Approximate values from a learned model for possibly hypothetical materials (not simulated directly):

Be$_2$SnSiP$_4$ (space group I$\bar{4}$, No. 82) by ML-DFT-r2SCAN → mean κ$_{lat}$ at room temperature with no phonon–isotope scattering (r2SCAN phonon BTE) 48 W m-1 K-1
Cs$_3$SeS$_3$ (space group P2$_1$3, No. 198), at 300 kelvin by ML-r2SCAN+rVV10 → lattice contribution to thermal conductivity in the isotopically pure limit 0.319 W m-1 K-1
Ca$_{16}$Zn$_7$CdAs$_8$P$_8$ (space group Cmc2$_1$, No. 36), at 300 kelvin by ML-DFT-r2SCAN → lattice contribution to thermal conductivity in the isotopically pure limit 1.87 W m-1 K-1
AgMg2ScS4 (space group Cm) by ML-DFT-r2SCAN → mean κ$_{lat}$ at room temperature with no phonon–isotope scattering (r2SCAN phonon BTE) 1.54 W m-1 K-1
Ba(OH)F (space group Pnma, No. 62) by ML-r2SCAN+rVV10 → mean κ$_{lat}$ at room temperature with no phonon–isotope scattering (r2SCAN phonon BTE) 1.99 W m-1 K-1
SrBe3O4 (space group P6322), temperature: 300 by ML-DFT-r2SCAN → mean κ$_{lat}$ at room temperature with no phonon–isotope scattering (r2SCAN phonon BTE) 9.0 W m-1 K-1
RbDyF$_4$ (space group P1, No. 1) by ML-DFT-r2SCAN → mean κ$_{lat}$ at room temperature with no phonon–isotope scattering (r2SCAN phonon BTE) 1.76 W m-1 K-1
CaAl2Si2O8 (space group P3m1), at 300 K by ML-DFT-r2SCAN → lattice contribution to thermal conductivity in the isotopically pure limit 7.3 W m-1 K-1